Estimated by a model fitted to DFT

Within estimated r2SCAN+rVV10, P-3m1 PdTe2(0001) grown on Pm-3n Nb3Au(111) is found to have a work of separation per unit area of 3.05 J m-2.
P-3m1 PdTe2(0001) grown on Pm-3m Ni3Si(100) was studied in estimated r2SCAN+rVV10, where its work of separation per unit area equals 2.76 J m-2.
P6/mmm NbAu2(11-20) grown on P-4m2 AlInP2(100) [zincblende (110)] was studied in estimated r2SCAN+rVV10 (remark: this method failed a lab check: work of separation), where its work of separation per unit area equals 2.21 J m-2.
Within estimated r2SCAN+rVV10, P42/nmc Nb4O5(100) grown on Pm-3m Ti3InN(110) is found to have a work of separation per unit area of 3.74 J m-2.
I4/mcm Ta2B(001) on Pnma CsPbBr3(010) was studied in estimated r2SCAN+rVV10 (remark: this method failed a lab check: work of separation), where its work of separation per unit area equals 1.56 J m-2.
I4/mcm CoSn2(110) grown on Pm-3m PdCu3(111) was studied in estimated r2SCAN+rVV10, where its work of separation per unit area equals 2.42 J m-2.
Within estimated r2SCAN+rVV10, R3m MoS2(0001) grown on P63/mmc LaSeF(10-12) is found to have a work of separation per unit area of 0.44 J m-2.
Within estimated r2SCAN+rVV10, Ag(111) in contact with ZrC(001) (remark: this method has passed no lab check, and failed one on pairs that react) is found to have an interface separation energy of 1.57 J m-2.